Estimates, from a fitted model

Each compound, then its ML-estimated bulk modulus K [GPa]
Sn12Mg2P7 (P-6, no. 174) | 53
Te2As0.95P0.05 | 30
PrPIn5 | 53
Zn0.6Fe0.4O | 140
Ru2Mn2C3 | 200
Sr2OTe | 51
AlNaSi3S8 | 27
PrCdO3 | 130
Ga2Sm2SrO7 | 160
SrNa4Sn3O9 | 100
FeAsRh | 160
Zn3Mo3C (Fd-3m, no. 227) | 210
La0.62Y0.38Sn3 (Pm-3m, no. 221) | 54
Ca0.98Mg0.02H2 | 49
Ce2Li8GeO10 | 90
Y0.01Sc0.99N1.007 | 220
RuCeO3 | 180
Sn3Co4 | 140
Mn2Si | 150
V0.05Ti0.95 | 100
SrV14Ru4 | 170
SCl2O2 | 8
In2Sm2SrS7 | 69
MoHf | 160
Ni0.97In0.03 | 180
ZrCd2N2 (P-3m1) | 130
Fe0.3Co0.7Si | 210
H2CoSeO5 (C2/c, no. 15) | 47
Al4Te5 | 26
GaH3 | 9
Cd2Si | 63
EuSb2Rh | 73